Estimated by a model fitted to DFT

estimated r2SCAN+rVV10 predicts that Nb(110) deposited on SiO2(001) (α-cristobalite type) (remark: this method failed a lab check: a work of adhesion's change between two substrates) has a work of separation of 2.85 J/m^2.
estimated r2SCAN+rVV10 predicts that a tetragonal Ca4Sb2O(001)/orthorhombic SrSi6N8(100) junction has a work of separation of 1.67 J/m^2.
estimated r2SCAN+rVV10 gives an orthorhombic RbO(011)/rhombohedral RbLuO2(10-14) junction a work of separation of 0.34 J/m^2.
estimated r2SCAN+rVV10 gives Pm-3m TiRe(110) on Fm-3m CaS(100) (remark: this method failed a lab check: work of separation) a work of separation of 1.43 J/m^2.